Machine-learning estimates, not calculations

ML-r2SCAN+rVV10 predicts that orthorhombic Ag$_3$PS$_4$(100) on tetragonal BaZrN$_2$(001) has a work of separation of 1.1 J/m².
ML-r2SCAN+rVV10 predicts that orthorhombic ZrSi(001) on orthorhombic Bi$_2$TeO$_6$(110) (remark: this method failed a lab check: work of separation) has a work of separation of 2.8 J/m².
ML-r2SCAN+rVV10 gives cubic VH$_2$(110) on cubic LaPd$_3$(100) a work of separation of 3 J/m².
ML-r2SCAN+rVV10 gives hexagonal Zr$_5$Al$_3$C(0001) on cubic Ni(111) a work of separation of 4 J/m².
ML-r2SCAN+rVV10 gives monoclinic LaNbO$_4$(110) on orthorhombic ZnSb(001) a work of separation of 0.4 J/m².
ML-r2SCAN+rVV10 gives trigonal Ta$_2$C(0001) on tetragonal NbBO$_4$(100) (remark: this method failed a lab check: work of separation) a work of separation of 2.8 J/m².
ML-r2SCAN+rVV10 predicts that tetragonal CoGa$_3$(100) on orthorhombic In$_4$Te$_3$(010) (remark: this method failed a lab check: work of separation) has a work of separation of 0.7 J/m².
ML-r2SCAN+rVV10 predicts that hexagonal Hf(10-11) on cubic ScPd$_3$(111) has a work of separation of 3.9 J/m².
ML-r2SCAN+rVV10 predicts that trigonal CaSb$_2$O$_6$(10-12) on cubic SrTe(100) has a work of separation of 0.8 J/m².
ML-r2SCAN+rVV10 gives Fm-3m Al(100) on R-3m CdCl2(0001) (remark: this method failed a lab check: work of separation) a work of separation of 0.2 J/m².
ML-r2SCAN+rVV10 gives cubic NaCl(100) on tetragonal InGaP$_2$(100) [zincblende (110)] a work of separation of 0.4 J/m².
ML-r2SCAN+rVV10 gives tetragonal Ta$_2$Ni(211) on cubic PbSe(100) (remark: this method failed a lab check: work of separation) a work of separation of 2.4 J/m².
ML-r2SCAN+rVV10 gives monoclinic TaSb$_2$(20-1) on hexagonal MoSe$_2$(0001) (remark: this method failed a lab check: work of separation) a work of separation of 0.3 J/m².
ML-r2SCAN+rVV10 gives cubic Co$_2$FeAl(110) on cubic MgSe(100) (remark: this method failed a lab check: work of separation) a work of separation of 1 J/m².
ML-r2SCAN+rVV10 gives P63/mmc Zn(0001) on I-4 Ni3P(100) a work of separation of 2.5 J/m².
ML-r2SCAN+rVV10 predicts that C2/m Al2O3(100) on Pa-3 RuS2(100) has a work of separation of 0.5 J/m².
ML-r2SCAN+rVV10 gives hexagonal Ti(10-10) on orthorhombic ThSe$_2$(101) (remark: this method failed a lab check: work of separation) a work of separation of 2.2 J/m².
ML-r2SCAN+rVV10 predicts that R-3m Sb(0001) on P4bm Ba2TiSi2O8(100) (remark: this method failed a lab check: work of separation) has a work of separation of 0.3 J/m².
ML-r2SCAN+rVV10 predicts that P63/mmc NbSe2(0001) on Pa-3 CuS2(100) has a work of separation of 0.3 J/m².
ML-r2SCAN+rVV10 gives I-4 Ti3Ge(110) on I41/amd Sn(110) a work of separation of 2.2 J/m².
ML-r2SCAN+rVV10 predicts that hexagonal TaB$_2$(10-11) on cubic Ti$_3$AlC(110) has a work of separation of 4.5 J/m².
ML-r2SCAN+rVV10 gives the Ta-ended TaN(10−12) (tungsten carbide type)/Ga(010) interface (remark: this method has passed no lab check, and failed one on pairs that react) a work of separation of 3.4 J/m².
ML-r2SCAN+rVV10 predicts that the anti-anatase-type Mo$_2$N(100)/Pt(111) interface (remark: this method has passed no lab check, and failed one on pairs that react) has a work of separation of 4 J/m².
ML-r2SCAN+rVV10 gives tetragonal Cr$_5$B$_3$(101) on cubic Cu$_3$NbSe$_4$(110) (remark: this method failed a lab check: work of separation) a work of separation of 1.9 J/m².